Properties predicted by machine learning for possibly hypothetical materials (not simulated directly):

[ML-r²SCAN+rVV10] amorphous Si78B12Y10 oxide (remark: a learned potential made the glass): E-modulus = 61 GPa
[ML-r²SCAN+rVV10] a-Al₅₃Si₂₀Te₆Se₂₁ (remark: a learned potential made the glass): E-modulus = 67 GPa
[ML-DFT-r2SCAN] amorphous Al₈₄Mo₁₆ alloy (remark: a learned potential made the glass; the modulus is about 15% above a fully relaxed glass's): E-modulus = 121 GPa
[ML-r²SCAN+rVV10] a-In₅₂Ge₃As₆Te₃₉ (remark: a learned potential made the glass): E-modulus = 33.5 GPa